Estimated by a model fitted to DFT

{"formula": "hexagonal nickel antimonide (101̄1)/fcc aluminum(100) junction", "xc": "ML-predicted r2SCAN+rVV10", "ideal work of separation [J/m²]": 3}
{"formula": "Fm-3m InTe(111) on Fm-3m NiSi2(110)", "xc": "ML-predicted r2SCAN+rVV10", "ideal work of separation [J/m²]": 1.19}
{"formula": "cubic YbHg(110)/rhombohedral Sb₂Te₂Se(0001) junction", "xc": "ML-predicted r2SCAN+rVV10", "remark": "this method failed a lab check: work of separation", "ideal work of separation [J/m²]": 1.07}
{"formula": "cubic TbHg(111)/MAX-phase Ti₂GaN(0001) junction", "xc": "ML-predicted r2SCAN+rVV10", "ideal work of separation [J/m²]": 3.1}
{"formula": "CsCl-type TbZn(100)/fcc platinum(111) junction", "xc": "ML-predicted r2SCAN+rVV10", "ideal work of separation [J/m²]": 4.98}
{"formula": "nickel monoaluminide (110) in contact with Mo-ended trimolybdenum silicide (001) (A15 type)", "xc": "ML-predicted r2SCAN+rVV10", "remark": "this method has passed no lab check, and failed one on pairs that react", "ideal work of separation [J/m²]": 3.28}
{"formula": "monoclinic lanthanum vanadate (001)/Ruddlesden-Popper Ba₂ZrS₄(001) junction", "xc": "ML-predicted r2SCAN+rVV10", "ideal work of separation [J/m²]": 0.8}
{"formula": "Fm-3m MgS(100) on R-3m B6O(01-12)", "xc": "ML-predicted r2SCAN+rVV10", "ideal work of separation [J/m²]": 1.59}
{"formula": "Fm-3m Co2FeAl(110) on P63/mmc Zr(0001)", "xc": "ML-predicted r2SCAN+rVV10", "ideal work of separation [J/m²]": 4.21}
{"formula": "cadmium(0001) in contact with Al-ended Ta₂AlC(0001) (211 MAX type)", "xc": "ML-predicted r2SCAN+rVV10", "remark": "this method has passed no lab check, and failed one on pairs that react", "ideal work of separation [J/m²]": 1.75}
{"formula": "tetragonal tantalum dioxide (100)/trigonal germanium dioxide (101̄0) junction", "xc": "ML-predicted r2SCAN+rVV10", "remark": "this method failed a lab check: work of separation", "ideal work of separation [J/m²]": 2.73}
{"formula": "Cmcm YGe3(010) on P63mc InN(10-10)", "xc": "ML-predicted r2SCAN+rVV10", "remark": "this method failed a lab check: work of separation", "ideal work of separation [J/m²]": 2.31}
{"formula": "P6/mmm LaGa2(10-12) on Im-3m V(110)", "xc": "ML-predicted r2SCAN+rVV10", "ideal work of separation [J/m²]": 3.18}
{"formula": "Cm ScAl3N4(010) [wurtzite (11-20)] on Pnma SrZnO2(001)", "xc": "ML-predicted r2SCAN+rVV10", "ideal work of separation [J/m²]": 1.63}
{"formula": "orthorhombic platinum monogermanide (001)/tetragonal TaMoN(001) junction", "xc": "ML-predicted r2SCAN+rVV10", "ideal work of separation [J/m²]": 1.63}
{"formula": "Fm-3m YB12(100) on Fd-3m C(110)", "xc": "ML-predicted r2SCAN+rVV10", "remark": "this method failed a lab check: work of separation", "ideal work of separation [J/m²]": 5.41}
{"formula": "cubic iron(100)/orthorhombic Cu₃Sn(001) junction", "xc": "ML-predicted r2SCAN+rVV10", "ideal work of separation [J/m²]": 2.84}
{"formula": "Pbcn Mo2C(111) on P4132 Nb3Al2C(100)", "xc": "ML-predicted r2SCAN+rVV10", "ideal work of separation [J/m²]": 5.06}
{"formula": "cubic MgAu(111)/zircon-type tantalum borate (110) junction", "xc": "ML-predicted r2SCAN+rVV10", "remark": "this method failed a lab check: work of separation", "ideal work of separation [J/m²]": 1.26}
{"formula": "tetragonal hafnium oxide (100)/trigonal calcium metaantimonate (101̄2) junction", "xc": "ML-predicted r2SCAN+rVV10", "ideal work of separation [J/m²]": 1.99}
{"formula": "skutterudite iridium triarsenide (100)/hexagonal lanthanum fluoride selenide (101̄0) junction", "xc": "ML-predicted r2SCAN+rVV10", "ideal work of separation [J/m²]": 0.51}
{"formula": "P6/mmm MgB2(10-10) on P63/mmc Mo2GaC(0001)", "xc": "ML-predicted r2SCAN+rVV10", "ideal work of separation [J/m²]": 5.26}
{"formula": "tetragonal Nb₃Si(110)/hexagonal aluminum nitride (112̄0) junction", "xc": "ML-predicted r2SCAN+rVV10", "remark": "this method failed a lab check: work of separation", "ideal work of separation [J/m²]": 3.17}
{"formula": "cubic niobium monoxide (100)/hexagonal YCuO₂(112̄2) junction", "xc": "ML-predicted r2SCAN+rVV10", "remark": "this method failed a lab check: work of separation", "ideal work of separation [J/m²]": 2.33}
{"formula": "β-Mo₂N(001)/pyrite-type palladium diarsenide (100) junction", "xc": "ML-predicted r2SCAN+rVV10", "ideal work of separation [J/m²]": 2.69}
{"formula": "monoclinic CuAl(101̄)/cubic cobalt aluminide (100) junction", "xc": "ML-predicted r2SCAN+rVV10", "ideal work of separation [J/m²]": 5.34}
{"formula": "P63/mmc ScAl3C3(0001) on P63/mmc CaIn2P2(0001)", "xc": "ML-predicted r2SCAN+rVV10", "ideal work of separation [J/m²]": 1.44}
{"formula": "Pm-3m FeNi3(100) on P42/mnm RuIn3(101)", "xc": "ML-predicted r2SCAN+rVV10", "remark": "this method failed a lab check: work of separation", "ideal work of separation [J/m²]": 3.01}
{"formula": "tetragonal niobium tetratelluride (110)/cubic tin telluride (100) junction", "xc": "ML-predicted r2SCAN+rVV10", "remark": "this method failed a lab check: work of separation", "ideal work of separation [J/m²]": 0.31}
{"formula": "Pm-3n Nb3Te(111) on Pm-3m RuAl(111)", "xc": "ML-predicted r2SCAN+rVV10", "ideal work of separation [J/m²]": 6.07}
{"formula": "orthorhombic GeAsSe(001)/scheelite-type CaZnF₄(001) junction", "xc": "ML-predicted r2SCAN+rVV10", "ideal work of separation [J/m²]": 0.38}
{"formula": "hexagonal zirconium(101̄0)/orthorhombic cobalt digermanide (110) junction", "xc": "ML-predicted r2SCAN+rVV10", "ideal work of separation [J/m²]": 3.79}